Learned estimates of DFT results for materials that may not exist (not simulated directly).

[ML-r2SCAN with HSE06 band edges] PdGa/GaN(0001) stack (remark: this method failed a lab check): Ec − EF at the interface = 1.16 eV
[ML-r2SCAN meta-GGA] ZnCd3S4 in P-43m: average lattice thermal conductivity κL at 300 K without isotope scattering (Boltzmann transport equation, r2SCAN) = 10.9 W/(m·K)
[ML-r2SCAN with HSE06 band edges] Be2Ge2As3P in Pbcm, As vacancy defect, at the defect's most favorable μ limit (remark: further charges may be stable): defect formation energy E^f for a mid-gap Fermi level = 2.04 eV
[an ML model of a dielectric-dependent hybrid + spin-orbit coupling] β-Al0.75Ga1.25O3/β-Al0.75In0.5Ga0.75O3 heterojunction, (010) orientation, at the in-plane lattice constant of β-AlIn0.25Ga0.75O3 (remark: this method failed a lab check): band offset CBM(second layer) − CBM(first layer) = -0.86 eV
[ML-r2SCAN meta-GGA] NaFe3Al9 in C2/m: formation energy per atom = -0.16 eV/atom
[ML-r2SCAN with HSE06's shift] Ta18.6B14O67.4 glass (remark: a learned potential made the glass; this method failed a lab check): estimated E_Tauc = 4.88 eV
[ML-r2SCAN+rVV10] SrHfO3(010)/PtAl(110) (remark: this method failed a lab check): interfacial work of separation = 1.88 J/m^2
[ML-r2SCAN meta-GGA] LiHgGe2P2 in P-3m1: bulk modulus K = 36.4 GPa